# Approximate values from a learned model for real and hypothetical materials (not first-principles results)

the a-ZrO₂/Cr₃Ta interface was studied in ML-r2SCAN meta-GGA (remark: a learned potential made the glass), where its unrelaxed work of separation equals 3.41 J/m².